Neural-network predictions (not first-principles results):

With ML-HSE06, we obtain for carbon replacing nitrogen in BeSiN2 (beryllium silicon nitride) (Pna2_1, orthorhombic) (remark: further charges may be stable) a (0/−) charge transition level above the VBM of 1.98 eV.

Calculations on tantalum replacing yttrium in YZnPO (R-3m, rhombohedral) with ML-r2SCAN with HSE06 band edges (remark: further charges may be stable) yield a (0/−) charge transition level above the VBM of 1.65 eV.

Calculations on palladium replacing gallium in ScGa7N8 (Cm, monoclinic) with ML-HSE06 (remark: further charges may be stable) yield a (0/−) charge transition level above the VBM of 1.96 eV.

Calculations on aluminum replacing silicon in ZrSiO4 (zirconium orthosilicate) (I4_1/amd, tetragonal) with ML-r2SCAN with HSE06 band edges (remark: further charges may be stable) yield a (0/−) charge transition level above the VBM of 0.96 eV.

Calculations on germanium replacing bismuth in La3Cu3Bi4 (I-43d, cubic) with ML-HSE06 (remark: further charges may be stable) yield a (0/−) charge transition level above the VBM of 0.00 eV.

With ML-DD-RSH-CAM, we obtain for chlorine on the oxygen site in Yb3O4Cl (Cmcm, orthorhombic) (remark: further charges may be stable) a (0/−) charge transition level above the VBM of 5.53 eV.

With ML-HSE06, we obtain for Cs vacancy in CsCuHgSiSe4 (I-4) (remark: further charges may be stable) a (0/−) charge transition level above the VBM of 0.09 eV.

Calculations on holmium replacing strontium in SrSiO3 (strontium metasilicate) (C2/c, monoclinic) with ML-HSE06 (remark: further charges may be stable; 4f levels left out) yield a (0/−) charge transition level above the VBM of 6.37 eV.

Calculations on fluorine replacing oxygen in Sr(NO3)2 (strontium dinitrate) (Pa-3, cubic) with ML-DD-RSH-CAM (remark: further charges may be stable) yield a (0/−) charge transition level above the VBM of 5.00 eV.

Calculations on iron replacing aluminum in Rh2O3(II)-type aluminium oxide with ML-r2SCAN with HSE06 band edges (remark: further charges may be stable) yield a (0/−) charge transition level above the VBM of 4.48 eV.

Calculations on the fluorine self-interstitial in NaSbF6 (sodium hexafluoroantimonate(V)) (R-3, rhombohedral) with ML-r2SCAN with HSE06 band edges (remark: further charges may be stable) yield a (0/−) charge transition level above the VBM of 3.66 eV.

With ML-r2SCAN+rVV10 with HSE06 band edges, we obtain for Bi on Te's site in Cu2HgSiTe2Se2 (C2) (remark: further charges may be stable) a (0/−) charge transition level above the VBM of 0.23 eV.

Calculations on silicon replacing hafnium in HfO2 (hafnium dioxide) (Pca2_1, orthorhombic) with ML-DD-RSH-CAM (remark: further charges may be stable) yield a (0/−) charge transition level above the VBM of 5.66 eV.

Calculations on scandium replacing sulfur in Cd3TeS2 (Fdd2, orthorhombic) with ML-HSE06 (remark: further charges may be stable) yield a (0/−) charge transition level above the VBM of 1.52 eV.

With ML-HSE06, we obtain for hydrogen at an interstitial site in SrCuAs (P6_3/mmc, hexagonal) (remark: further charges may be stable) a (0/−) charge transition level above the VBM of 0.00 eV.

With ML-HSE06, we obtain for sulfur on the antimony site in CsSbS2 (Pbca, orthorhombic) (remark: further charges may be stable) a (0/−) charge transition level above the VBM of 0.92 eV.

Calculations on magnesium replacing aluminum in rock-salt aluminium nitride with ML-HSE06 (remark: further charges may be stable) yield a (0/−) charge transition level above the VBM of 0.00 eV.

With ML-HSE06, we obtain for S vacancy in Ag2Ga2TeS3 (C2) (remark: further charges may be stable) a (0/−) charge transition level above the VBM of 1.56 eV.

Calculations on N on Se's site in WMoTe2Se2 (P-6m2) with ML-r2SCAN+rVV10 with HSE06 band edges (remark: further charges may be stable) yield a (0/−) charge transition level above the VBM of 0.41 eV.

Calculations on hydrogen at an interstitial site in SrSn3Te4 (R-3m, rhombohedral) with ML-DD-RSH-CAM (remark: further charges may be stable) yield a (0/−) charge transition level above the VBM of 0.13 eV.

Calculations on Al on Si's site in Sc2Si2O7 (C2/m) with ML-r2SCAN with HSE06 band edges (remark: further charges may be stable) yield a (0/−) charge transition level above the VBM of 1.26 eV.

With ML-r2SCAN+rVV10 with HSE06 band edges, we obtain for calcium replacing bismuth in BaMg2Bi2 (P-3m1, trigonal) (remark: further charges may be stable) a (0/−) charge transition level above the VBM of 0.70 eV.

With ML-HSE06, we obtain for magnesium replacing gallium in InGa7As8 (F-43m, cubic) (remark: further charges may be stable) a (0/−) charge transition level above the VBM of 0.03 eV.

With ML-r2SCAN with HSE06 band edges, we obtain for carbon replacing phosphorus in MgSiP2 (magnesium silicon diphosphide) (I-42d, tetragonal) (remark: further charges may be stable) a (0/−) charge transition level above the VBM of 0.36 eV.

With ML-r2SCAN with HSE06 band edges, we obtain for silicon replacing arsenic in RhSbAs (P2_1/c, monoclinic) (remark: further charges may be stable) a (0/−) charge transition level above the VBM of 0.00 eV.

With ML-HSE06, we obtain for As on Te's site in Te (R-3) (remark: further charges may be stable) a (0/−) charge transition level above the VBM of 0.00 eV.

Calculations on interstitial F in BaF2 (Fm-3m) with ML-r2SCAN with HSE06 band edges (remark: further charges may be stable) yield a (0/−) charge transition level above the VBM of 2.05 eV.

With ML-r2SCAN with HSE06 band edges, we obtain for copper on the beryllium site in Cu2BeGeS4 (I-42m, tetragonal) (remark: further charges may be stable) a (0/−) charge transition level above the VBM of 0.29 eV.

With ML-r2SCAN with HSE06 band edges, we obtain for Rh on Ge's site in GeS2 (I-42d) (remark: further charges may be stable) a (0/−) charge transition level above the VBM of 1.77 eV.

With ML-r2SCAN with HSE06 band edges, we obtain for Ni on Pt's site in CaPtO3 (Pnma) (remark: further charges may be stable) a (0/−) charge transition level above the VBM of 0.82 eV.

With ML-r2SCAN+rVV10 with HSE06 band edges, we obtain for Co on Re's site in ReTcS4 (P-1) (remark: further charges may be stable) a (0/−) charge transition level above the VBM of 0.64 eV.

Calculations on carbon replacing oxygen in GaTaO4 (gallium orthotantalate) (C2/m, monoclinic) with ML-HSE06 (remark: further charges may be stable) yield a (0/−) charge transition level above the VBM of 3.12 eV.